Task: estimate the ML-r2SCAN on a learned potential's paths result for Ni vacancy diffusion in orthorhombic MnNi$_5$ intermetallic (space group Cmmm) (path: the easiest).
Answer: barrier height for migration 1.24 eV

Q: What does ML-r2SCAN on a learned potential's paths give for Al migration by the interstitial mechanism in Fe2MoAl (space group Pm) (path: the easiest)?
A: The barrier height for migration is 0.58 eV.

Task: estimate the ML-r2SCAN on a learned potential's paths result for O vacancy diffusion in rhombohedral nickel indium gallium oxide (NiInGaO$_4$) (space group R3m) (ion charge: -2, path: the easiest).
Answer: barrier height for migration 1.17 eV

Task: estimate the ML-HSE06 on a learned potential's paths result for Ag migration by the interstitial mechanism in AgAlTe2 (space group I-42d) (charge: 1, path: the easiest).
Answer: barrier height for migration 0.12 eV

Task: estimate the ML-r2SCAN on a learned potential's paths result for C vacancy diffusion in hexagonal sodium titanium carbide (NaTi$_4$C$_3$) (space group P6$_3$/mmc) (path: the easiest).
Answer: barrier height for migration 2.77 eV

Q: What does ML-r2SCAN on a learned potential's paths give for S vacancy diffusion in monoclinic gallium niobium sulfide (GaNbS$_4$) (space group C2/m) (ion charge: -2, path: the easiest)?
A: The barrier height for migration is 0.77 eV.

Task: estimate the ML-r2SCAN on a learned potential's paths result for interstitial Pb diffusion in tetragonal lead hafnium oxide (space group P4mm) (ion charge: 2, path: the easiest).
Answer: barrier height for migration 0.19 eV

Q: What does ML-r2SCAN on a learned potential's paths give for Sr migration by the interstitial mechanism in K2SrHgSbAs (space group Pmc21) (charge: 3, path: the easiest)?
A: The barrier height for migration is 0.53 eV.

Task: estimate the ML-r2SCAN on a learned potential's paths result for O vacancy diffusion in triclinic tin zirconium oxide (SnZr$_3$O$_8$) (space group P$\bar{1}$) (ion charge: -2, path: the easiest).
Answer: barrier height for migration 0.87 eV

Q: What does ML-r2SCAN on a learned potential's paths give for Ca vacancy diffusion in cubic calcium iron oxide (Ca$_6$Fe$_7$O$_{16}$) (space group I$\bar{4}$3d) (path: the easiest)?
A: The barrier height for migration is 1.31 eV.

Task: estimate the ML-r2SCAN on a learned potential's paths result for S vacancy diffusion in orthorhombic yttrium gallium sulfide (Y$_3$GaS$_6$) (space group Cmc2$_1$) (ion charge: -2, path: the easiest).
Answer: barrier height for migration 1.19 eV

Q: What does ML-HSE06 on a learned potential's paths give for O vacancy diffusion in orthorhombic bismuth tungsten oxide (space group Aea2) (ion charge: -2, path: the easiest)?
A: The barrier height for migration is 0.44 eV.